Estimated by a model fitted to DFT

Calculations on Fm-3m NaI(100) on Fm-3m NdN(100) with ML-predicted r2SCAN+rVV10 yield a work of separation of 0.4 J/m². Calculations on an Al(111) coating on Ti-terminated 211 MAX-type Ti2AlC(0001) with ML-predicted r2SCAN+rVV10 (remark: this method has passed no lab check, and failed one on pairs that react) yield a work of separation of 3.7 J/m². Calculations on a film of cubic Sc3InN(111) on L12 TmIn3(111) with ML-predicted r2SCAN+rVV10 yield a work of separation of 2.6 J/m². With ML-predicted r2SCAN+rVV10, we obtain for a film of CaCu5-type ThIr5(10-10) on hexagonal Ti(0001) a work of separation of 6.1 J/m². With ML-predicted r2SCAN+rVV10, we obtain for a film of orthorhombic PtSi(101) on hexagonal ScTe(10-10) a work of separation of 1.3 J/m². Calculations on a film of kesterite-type Cu2ZnSnS4(100) on B1 MgO(100) with ML-predicted r2SCAN+rVV10 yield a work of separation of 0.2 J/m². With ML-predicted r2SCAN+rVV10, we obtain for Fm-3m PbTe(111) on P63/mmc WS2(0001) a work of separation of 0.3 J/m². Calculations on Cmcm CrB(010) on Amm2 BaTiO3(010) with ML-predicted r2SCAN+rVV10 (remark: this method failed a lab check: work of separation) yield a work of separation of 1.6 J/m². With ML-predicted r2SCAN+rVV10, we obtain for a film of cubic SrHg(100) on tetragonal CdSnAs2(100) (remark: this method failed a lab check: work of separation) a work of separation of 1.5 J/m². Calculations on a film of rhombohedral Bi2Te3(0001) on rhombohedral CaSnF6(11-20) with ML-predicted r2SCAN+rVV10 yield a work of separation of 0.2 J/m². With ML-predicted r2SCAN+rVV10, we obtain for a film of orthorhombic PdSi(101) on orthorhombic GeF2(011) (remark: this method failed a lab check: work of separation) a work of separation of 0.6 J/m². Calculations on a film of CsCl-type VTc(100) on cubic Rb2SnCl6(111) with ML-predicted r2SCAN+rVV10 (remark: this method failed a lab check: work of separation) yield a work of separation of 2 J/m².